compound; space group; case; method; remark; result
cubic K3La2O12V3; Ia-3d, no. 230; (110) face, from the bulk band edges; ML-r²SCAN; -; E_vac − E_VBM 6.26 eV
InCuGe2Bi4S11; P-1; -; ML-r2SCAN+rVV10; without LO-TO splitting; highest optical phonon frequency at Γ 377 cm^-1
rhombohedral Mo6Se8Th; R-3, no. 148; Se interstitial migration, path: the easiest; ML-HSE06 on a learned potential's paths; -; activation energy for migration 0.56 eV
triclinic FeInPd2Te3; P1, no. 1; (102) face; ML-r²SCAN; -; surface energy γ 0.40 J/m2
monoclinic O6RbSbScY; C2, no. 5; -; ML-r2SCAN0; -; optical dielectric constant 2.92
Ni3Sn; P63/mmc; Ni and Sn on each other's sites, charge: 0; ML-r²SCAN; -; E_f (close antisite pair) 2.05 eV
melt-quenched amorphous 74.6SiO2–13Li2O–12.4BaO (mol%); -; -; ML-r2SCAN with HSE06's shift; "a learned potential made the glass; this method failed a lab check"; estimated optical band gap Eg from the Tauc plot 6.47 eV
AlNiBi6Rh2O26; P21; -; ML-r2SCAN+U; -; K0 86 GPa
cubic F4Li2Mg; Fd-3m, no. 227; -; ML-r2SCAN+rVV10, quasi-harmonic to first order; -; r2SCAN-calculated average linear thermal expansivity at T = 300 K 24.0 ×10⁻⁶ K⁻¹
junction between GaSb0.5As0.5 and In0.125Ga0.875As0.8125P0.1875 (substrate: InP(110)); -; -; ML-HSE06 + spin-orbit coupling; this method failed a lab check; valence band offset (GaAs0.5Sb0.5 relative to In0.125Ga0.875As0.8125P0.1875) 0.32 eV
rhombohedral Ba3O8Yb2; R-3m, no. 166; -; ML-r2SCAN+rVV10; -; G 43.1 GPa
melt-quenched amorphous 69La2O3–31Sc2O3 (mol%); -; -; ML-r2SCAN+rVV10; a learned potential made the glass; ΔEf -3.72 eV per atom